# Surrogate-model predictions for known or invented materials

compound & symmetry & system & theory & remark & result \\
\hline
SrBi6O12 & R-3 & - & ML-r²SCAN+rVV10 & - & estimated energy gap 0.00 eV \\
cubic HfOS & #198 & Fe at the Hf position & ML-DD-RSH-CAM & further charges may be stable & (-1/0) charge transition level above the VBM 0.37 eV \\
amorphous Sc29Hf27La27Al17 oxynitride with 59% N & - & - & ML-r²SCAN+rVV10 & a learned potential made the glass & formation energy -2.44 eV atom⁻¹ \\
La0.5Bi0.5GaO3/KTaO3 on PbSnO3(001) & - & - & an ML model of a dielectric-dependent hybrid + spin-orbit coupling & this method failed a lab check & conduction-band offset (KTaO$_3$ minus La$_{0.5}$Bi$_{0.5}$GaO$_3$) -0.79 eV \\
cubic BeSe(110)/cubic Si(100) heterojunction, lattice match 2 & - & - & ML-r²SCAN+rVV10 with HSE06 band edges & - & valence-band offset (BeSe minus Si) -1.41 eV \\
amorphous silicon tungsten oxide (W/(Si+W) = 0.12) & - & - & ML-r²SCAN+rVV10 & a learned potential made the glass & formation energy -2.85 eV atom⁻¹ \\
MgY2TeO6 & C2/c & - & ML-DFT-HSE06 & - & clamped-ion dielectric permittivity ε(∞) 4.04 \\
N2HfGa & I4/mmm & (112) surface & ML-DFT-r2SCAN & - & E$_{ad}$ of N using r²SCAN 0.25 eV \\
trigonal CsTiMoO$_4$(AsO$_4$) & #143 & (0001) facet & ML-DFT-r2SCAN & - & specific surface energy 0.19 J/m^2 \\
CaBi2O4 & C2/c & - & ML-DFT-r2SCAN & - & m$_h$* 3.8 m_0 \\
bcc Ta & - & dilute limit of Ba doping & ML-DFT-r2SCAN & - & ΔH$_{sol}$ (elemental solute reference) 5.01 eV \\
amorphous Ge17As41Te40Se2 & - & - & ML-r²SCAN+D3 & a learned potential made the glass & formation energy 0.09 eV atom⁻¹ \\
Mo(110) on PbO(001) (litharge structure) & - & - & ML-r²SCAN+rVV10 with HSE06 band edges & - & φ$_{Bn}$ 0.60 eV \\
amorphous Al-La-O-N (cation ratio Al:La = 56:44, N/(N+O) = 0.49) & - & - & ML-r²SCAN+rVV10 & a learned potential made the glass & formation energy -2.43 eV atom⁻¹ \\
(30$\bar{3}$1)-oriented hexagonal ordered Mo$_{0.125}$W$_{0.875}$Se$_{0.25}$S$_{1.75}$ surface & #187 & - & ML-RPBE & - & E$_{ad}$ of Cl using RPBE -1.00 eV \\
SmPd4Au4 & I4/mmm & - & ML-DFT-r2SCAN & - & ħω_p 4.77 eV \\
Ir & Fm-3m & dilute Co solute & ML-DFT-r2SCAN & - & ΔH$_{sol}$ (elemental solute reference) 0.12 eV \\
Ge/Al$_{0.25}$Ga$_{0.75}$P$_{0.6875}$Sb$_{0.3125}$ interface on a (001) GaAs substrate & - & - & ML-HSE06 + spin-orbit coupling & this method failed a lab check & valence-band offset (Ge minus Al$_{0.25}$Ga$_{0.75}$P$_{0.6875}$Sb$_{0.3125}$) 0.53 eV \\
I-42d AgAlS2(101) on I-42d MgGeP2(100) & - & - & ML-r²SCAN+rVV10 with HSE06 band edges & - & valence-band offset (AgAlS$_2$ minus MgGeP$_2$) -0.74 eV \\
cubic Nb & #229 & dilute limit of V doping & ML-DFT-r2SCAN & - & ΔH$_{sol}$ (elemental solute reference) 0.25 eV \\
trigonal SrMn$_6$Ge$_6$ & #164 & neutral vacancy on the Mn sublattice, under manganese-rich conditions & ML-DFT-r2SCAN & - & energy of formation 0.84 eV \\
Ni$_3$B/AlGaN$_2$(0001) Schottky contact & - & - & ML-DFT-r2SCAN & - & interfacial energy 1.94 J/m^2 \\
amorphous KHfGaTaO$_x$ (K:Hf:Ga:Ta = 58:22:17:3) & - & - & ML-r²SCAN+rVV10 & a learned potential made the glass & elastic modulus 44.4 GPa \\
Fr5AuH4 & Immm & neutral Fr vacancy, Fr-rich & ML-r²SCAN+rVV10 & - & energy of formation 1.68 eV \\
monoclinic Si$_{22}$F$_{14}$ & #14 & - & ML-DFT-HSE06 & - & estimated energy gap 1.53 eV \\
monoclinic LiTh$_2$V$_3$O$_{12}$ & #15 & - & ML-DFT-r2SCAN & - & electron effective mass 6.9 m_0 \\
amorphous Ti68Pt32 oxide & - & - & ML-r²SCAN+rVV10 & a learned potential made the glass & formation energy -2.72 eV atom⁻¹ \\
orthorhombic Lu$_2$SeS$_2$ & #60 & - & ML-GW (G₀W₀@r²SCAN) & - & estimated energy gap 3.51 eV \\
cubic Co$_2$ZrNi & #225 & - & ML-DFT-r2SCAN & - & formation enthalpy -0.12 eV atom⁻¹ \\
In$_{0.0625}$Al$_{0.5}$Ga$_{0.4375}$N/Al$_{0.1875}$Ga$_{0.8125}$N interface on a (0001) GaN substrate & - & - & ML-HSE06 + spin-orbit coupling & this method failed a lab check & valence-band offset (In$_{0.0625}$Al$_{0.5}$Ga$_{0.4375}$N minus Al$_{0.1875}$Ga$_{0.8125}$N) -0.13 eV \\
(0001)-oriented rhombohedral Zr$_{12}$CuC$_8$ surface & #166 & - & ML-DFT-r2SCAN & - & vacuum work function 4.29 eV \\
hexagonal TiW$_2$AlC$_2$ & #194 & - & ML-DFT-r2SCAN & - & G 151 GPa \\